Machine-learning estimates, not calculations

ML-estimated HSE06 hybrid DFT predicts that La_{Hf}-Mo_{Hf} in monoclinic hafnium oxide (P2₁/c) (remark: shallow levels aren't counted) has a transition level above valence band (0/-1) of 3.49 eV.
estimated HSE06 hybrid DFT predicts that Mg on Mo's site next to Sb on Mo's site in 2H-MoS2 (P63/mmc) (remark: shallow levels aren't counted) has a transition level below conduction band (0/-1) of 1.34 eV.
ML-predicted HSE06 hybrid DFT gives F on O's site next to interstitial Be in monoclinic ZrO2 (P21/c) a binding energy (positive if they attract) (F_O(0) + Be_i(-1) → F_O–Be_i(-1)) of 0.61 eV.
ML-estimated r2SCAN meta-GGA gives Wᵢ diffusion in YOF (yttrium oxyfluoride) (R3̄m) (rhombohedral, charge state +6) a migration barrier of 2.79 eV.
ML-predicted HSE06 hybrid DFT gives Cd_{Si}-P_{O} in Si₂N₂O (disilicon dinitride oxide) (Cmc2₁) (remark: shallow levels aren't counted) a transition level above valence band (+1/0) of 1.96 eV.
ML-HSE06 hybrid DFT gives Be_{Ga}-Fᵢ in zinc blende gallium phosphide (F4̄3m) (remark: shallow levels aren't counted) a transition level above valence band (0/-2) of 1.08 eV.
surrogate r2SCAN meta-GGA predicts that vacancy-mediated tungsten diffusion on the gallium sublattice in Ga₂O₃ (gallium oxide) (C2/m) (β-phase, charge state -2) has a migration barrier of 2.79 eV.
ML-predicted HSE06 hybrid DFT gives Be_{C}-Fᵢ in diamond (carbon) a binding energy (positive if they attract) (Be_C(-2) + F_i(-1) → Be_C–F_i(-3)) of -1.86 eV.
estimated HSE06 hybrid DFT predicts that Ge on Sn's site next to Mg on Sn's site in rutile SnO2 (P42/mnm) (remark: shallow levels aren't counted) has a transition level below conduction band (-1/-2) of 1.37 eV.
ML-HSE06 hybrid DFT predicts that B_{Al}-Na_{Al} in zinc blende aluminum arsenide (F4̄3m) (remark: shallow levels aren't counted) has a transition level above valence band (0/-1) of 0.47 eV.
ML-estimated HSE06 hybrid DFT predicts that Ag_{Si}-Zn_{Si} in zinc blende SiGe (an ordered alloy) (remark: shallow levels aren't counted) has a transition level above valence band (-1/-2) of 0.55 eV.
estimated HSE06 hybrid DFT gives O_{N}-Liᵢ in wurtzite gallium nitride (remark: shallow levels aren't counted) a transition level above valence band (+2/0) of 3.09 eV.
estimated HSE06 hybrid DFT gives Ca on Ga's site next to Re on Ga's site in zinc-blende GaAs (F-43m) (remark: shallow levels aren't counted) a transition level above valence band (+1/0) of 0.51 eV.
estimated HSE06 hybrid DFT predicts that Cl_{Ge}-Coᵢ in diamond-cubic germanium (remark: shallow levels aren't counted) has a transition level above valence band (+2/+1) of 0.22 eV.
ML-r2SCAN meta-GGA gives Hfᵢ diffusion in ZnTe (zinc telluride) (F4̄3m) (zinc-blende, charge state +2) a migration barrier of 1.5 eV.
ML-r2SCAN meta-GGA predicts that I migration by the interstitial mechanism in CaF2 (Fm-3m) (fluorite-type, charge +3) has a migration barrier of 2.06 eV.